Estimates from a network trained on simulations for real and hypothetical materials (not simulated directly):

C3H5F5O2S [P2_1/c] was studied in ML-r²SCAN+rVV10, where its electron effective mass equals 4.0 electron masses.
Within ML-r²SCAN+rVV10, without spin-orbit coupling, over all directions, phosphoric anhydride [C2] is found to have an electron effective mass of 0.58 electron masses.
BaCa2MgTe4 [Cmcm] was studied in ML-r²SCAN+rVV10, where its electron effective mass equals 0.45 electron masses.
Nb3SeICl6 [P3m1] was studied in ML-r²SCAN+rVV10, where its electron effective mass equals 3.6 electron masses.